Approximate values from a learned model for possibly hypothetical materials.

Crystal & Space group & System & Method & Remark & Result \\
\hline
interface between TiCu and ZnTe(001) & - & - & ML-r²SCAN with HSE06 band edges & this method failed a lab check & electron barrier 1.1 eV \\
Mg3Al8Si14Ge14Sb3As7 & P-1 & (01-1) surface & ML-r2SCAN & - & ionization potential 4.9 eV \\
Ca$_{2}$Mg$_{3}$Zr$_{9}$Ag$_{4}$Os$_{6}$ & P4/mmm & - & ML-r²SCAN+rVV10 & - & shear modulus 51 GPa \\
AgBi4Mg2O4F9 & C2/c & - & ML-G0W0 with spin-orbit coupling & - & predicted band gap 4.4 eV \\
Na$_{2}$ZnSi$_{2}$O$_{6}$ & C2/c & - & ML-r2SCAN & - & predicted band gap 4.4 eV \\
La$_{4}$AlGaGe$_{4}$ & Imm2 & - & ML-r2SCAN & - & plasma frequency 2.7 eV \\
Na2AuP & Cmcm & - & ML-r2SCAN & - & electronic permittivity by r2SCAN 12 \\
germanium diphosphide & Pbam & C replacing P & ML-DD-RSH-CAM & further charges may be stable & transition level above valence band (0/-1) 0.7 eV \\
YScH$_{2}$Cl$_{4}$ & P2$_{1}$/m & - & ML-r²SCAN+rVV10 & - & predicted band gap 3.2 eV \\
NiGa$_{2}$ & Pmm2 & - & ML-r2SCAN & - & plasma frequency 6.0 eV \\
CaCr$_{2}$S$_{4}$(001) & Pnma & from the bulk band edges & ML-r2SCAN & - & ionization potential 5.8 eV \\
TaN(100) [Fm$\bar{3}$m]/Ba$_{2}$HfS$_{4}$(001) [I4/mmm] contact & - & - & ML-r²SCAN+rVV10 with HSE06 band edges & this method failed a lab check & electron barrier -0.6 eV \\
KLuMg$_{6}$S$_{8}$ & Fm$\bar{3}$m & - & ML-r2SCAN & - & electronic permittivity by r2SCAN 4.9 \\
Mg5O2(PO4)2 & C2 & (110) surface & ML-r²SCAN+U+rVV10 & - & surface energy 1.1 J/m2 \\
Cs$_{2}$RbUSe$_{4}$(102) & P2/m & - & ML-r²SCAN+rVV10 & - & ionization potential 3.7 eV \\
Ca2Ta2O7 & Cmcm & Ca and Ta on each other's sites, charge: 0 & ML-r2SCAN & - & energy to exchange two nearby atoms 2.7 eV \\